A fitted model's guesses for possibly hypothetical materials (not simulated directly)

When the crystalline PbC/amorphous Al2O3 interface is calculated with ML-DFT (r2SCAN) (remark: a learned potential made the glass; this method failed a lab check), the effective workfunction Φ_eff is 4.08 eV.
We ran ML-DFT (r2SCAN) on the Si3Tl/amorphous Al2O3 interface (remark: a learned potential made the glass; this method failed a lab check) and found that its effective workfunction Φ_eff is 3.98 eV.
When the FeMo/amorphous ZrO2 interface, with 4.5 O/nm² at the interface is calculated with ML-DFT (r2SCAN) (remark: a learned potential made the glass; this method failed a lab check), the effective workfunction Φ_eff is 4.38 eV.
We ran ML-DFT (r2SCAN) on Hf3La on amorphous ZrO2 (remark: a learned potential made the glass; this method failed a lab check) and found that its effective workfunction Φ_eff is 3.60 eV.
We ran ML-DFT (r2SCAN) on the crystalline Ti3HfN4/amorphous HfO2 interface, with 2 O/nm² at the interface (remark: a learned potential made the glass; this method failed a lab check) and found that its effective workfunction Φ_eff is 4.15 eV.
We ran ML-DFT (r2SCAN) on crystalline W3TiN4 on amorphous ZrO2 with 4.5 O/nm² between them (remark: a learned potential made the glass; this method failed a lab check) and found that its effective workfunction Φ_eff is 4.46 eV.
We ran ML-DFT (r2SCAN) on the Ba3Hf/amorphous HfSiO4 interface (remark: a learned potential made the glass; this method failed a lab check) and found that its effective workfunction Φ_eff is 3.61 eV.
When the C3Nb/amorphous Al2O3 interface is calculated with ML-DFT (r2SCAN) (remark: a learned potential made the glass; this method failed a lab check), the effective workfunction Φ_eff is 4.26 eV.
When largely disordered BeGa on amorphous ZrO2 is calculated with ML-DFT (r2SCAN) (remark: a learned potential made the glass; this method failed a lab check), the effective workfunction Φ_eff is 3.73 eV.
When the crystalline PtRe/amorphous Al2O3 interface, with 2 O/nm² at the interface is calculated with ML-DFT (r2SCAN) (remark: a learned potential made the glass; this method failed a lab check), the effective workfunction Φ_eff is 5.27 eV.
When the Mo/amorphous HfSiO4 interface is calculated with ML-DFT (r2SCAN) (remark: a learned potential made the glass; this method failed a lab check), the effective workfunction Φ_eff is 4.15 eV.
When largely disordered Sc3Ni on amorphous HfO2 with 7 O/nm² between them is calculated with ML-DFT (r2SCAN) (remark: a learned potential made the glass; this method failed a lab check), the effective workfunction Φ_eff is 3.39 eV.
We ran ML-DFT (r2SCAN) on the crystalline HfWC2/amorphous ZrO2 interface (remark: a learned potential made the glass; this method failed a lab check) and found that its effective workfunction Φ_eff is 3.90 eV.
We ran ML-DFT (r2SCAN) on the crystalline Ti3NbN4/amorphous Al2O3 interface (remark: a learned potential made the glass; this method failed a lab check) and found that its effective workfunction Φ_eff is 3.42 eV.
When the Bi3Si/amorphous ZrO2 interface is calculated with ML-DFT (r2SCAN) (remark: a learned potential made the glass; this method failed a lab check), the effective workfunction Φ_eff is 4.28 eV.
When the crystalline NiMo/amorphous HfO2 interface is calculated with ML-DFT (r2SCAN) (remark: a learned potential made the glass; this method failed a lab check), the effective workfunction Φ_eff is 4.20 eV.
When the largely disordered NiSc/amorphous ZrO2 interface is calculated with ML-DFT (r2SCAN) (remark: a learned potential made the glass; this method failed a lab check), the effective workfunction Φ_eff is 3.54 eV.
We ran ML-DFT (r2SCAN) on HfSc on amorphous HfO2 with 2 O/nm² between them (remark: a learned potential made the glass; this method failed a lab check) and found that its effective workfunction Φ_eff is 3.41 eV.
We ran ML-DFT (r2SCAN) on the Ca3Ru/amorphous Al2O3 interface, with 2 O/nm² at the interface (remark: a learned potential made the glass; this method failed a lab check) and found that its effective workfunction Φ_eff is 3.20 eV.
We ran ML-DFT (r2SCAN) on crystalline NBi on amorphous Al2O3 (remark: a learned potential made the glass; this method failed a lab check) and found that its effective workfunction Φ_eff is 4.07 eV.
We ran ML-DFT (r2SCAN) on crystalline ScMo on amorphous Al2O3 with 4.5 O/nm² between them (remark: a learned potential made the glass; this method failed a lab check) and found that its effective workfunction Φ_eff is 3.33 eV.
We ran ML-DFT (r2SCAN) on crystalline IrNb on amorphous HfO2 (remark: a learned potential made the glass; this method failed a lab check) and found that its effective workfunction Φ_eff is 4.19 eV.
We ran ML-DFT (r2SCAN) on AlTi on amorphous HfO2 (remark: a learned potential made the glass; this method failed a lab check) and found that its effective workfunction Φ_eff is 3.61 eV.
When the TlHf/amorphous Al2O3 interface, with 4.5 O/nm² at the interface is calculated with ML-DFT (r2SCAN) (remark: a learned potential made the glass; this method failed a lab check), the effective workfunction Φ_eff is 4.03 eV.
We ran ML-DFT (r2SCAN) on the largely disordered Hf3Be/amorphous Al2O3 interface, with 7 O/nm² at the interface (remark: a learned potential made the glass; this method failed a lab check) and found that its effective workfunction Φ_eff is 3.40 eV.
When the crystalline Zr3Mo/amorphous HfO2 interface, with 2 O/nm² at the interface is calculated with ML-DFT (r2SCAN) (remark: a learned potential made the glass; this method failed a lab check), the effective workfunction Φ_eff is 3.56 eV.
When crystalline MoAlN2 on amorphous ZrO2 with 2 O/nm² between them is calculated with ML-DFT (r2SCAN) (remark: a learned potential made the glass; this method failed a lab check), the effective workfunction Φ_eff is 4.07 eV.
We ran ML-DFT (r2SCAN) on the crystalline Ir3Mo/amorphous HfO2 interface, with 4.5 O/nm² at the interface (remark: a learned potential made the glass; this method failed a lab check) and found that its effective workfunction Φ_eff is 5.25 eV.
We ran ML-DFT (r2SCAN) on the crystalline Au3Pd/amorphous ZrO2 interface (remark: a learned potential made the glass; this method failed a lab check) and found that its effective workfunction Φ_eff is 5.07 eV.
When the Pt3Re/amorphous ZrO2 interface is calculated with ML-DFT (r2SCAN) (remark: a learned potential made the glass; this method failed a lab check), the effective workfunction Φ_eff is 4.83 eV.
When the InTc/amorphous Al2O3 interface, with 7 O/nm² at the interface is calculated with ML-DFT (r2SCAN) (remark: a learned potential made the glass; this method failed a lab check), the effective workfunction Φ_eff is 5.03 eV.
We ran ML-DFT (r2SCAN) on the PtSn/amorphous SiO2 interface (remark: a learned potential made the glass; this method failed a lab check) and found that its effective workfunction Φ_eff is 4.28 eV.